Estimated by a model fitted to DFT

At the ML-estimated r²SCAN+rVV10 level, cubic InAs (110) with a hexagonal SrCuAs (10$\bar{1}$0) overlayer shows an ideal work of separation of 0.7 J/m2.